Surrogate-model predictions

Rh, I_Rh–V_Rh pair, fcc
functional: surrogate r2SCAN
migration energy: 1.76 eV

SiC, vacancy-mediated As_Si (V_Si partner) in the 0 charge state, 4H
functional: ML-predicted r2SCAN
kinetic barrier to long-range diffusion: 4.67 eV

ZnO (P63mc), H on interstitial sites, q = -1, wurtzite
functional: estimated r2SCAN
migration barrier: 1.04 eV

ZnTe (F-43m), interstitial Ru diffusion, zinc-blende, charge +1
functional: ML-predicted HSE06
activation energy for migration: 0.87 eV

MgO (Fm-3m), migration of interstitial Ti, rock-salt, charge +1
functional: ML-estimated HSE06
hopping barrier for long-range diffusion: 0.93 eV

α-quartz SiO2, Sb atom at an interstitial site in charge state +1
functional: ML-estimated r2SCAN
diffusion barrier: 0.55 eV

TiN, S_Ti-V_Ti pair, rock-salt
functional: surrogate r2SCAN
activation energy for migration: 3.68 eV

HfO2 (Pca21), Mn hopping via vacancies, polar orthorhombic, on Hf's site, paired with a vacancy of Hf, charge -4
functional: estimated HSE06
rate-limiting migration barrier: 2.78 eV

fluorite CaF2, 0 state of S on interstitial sites
functional: surrogate r2SCAN
migration barrier: 0.62 eV

SnO2 (P42/mnm), diffusing C interstitials [0], rutile
functional: ML-r2SCAN
long-range migration barrier: 1.58 eV

wurtzite GaN, interstitial Ni atoms in the +1 charge state
functional: ML-predicted HSE06
migration barrier: 0.83 eV

AlAs (F-43m), Ga_int, q = +3, zinc-blende
functional: ML-HSE06
activation energy for migration: 1.22 eV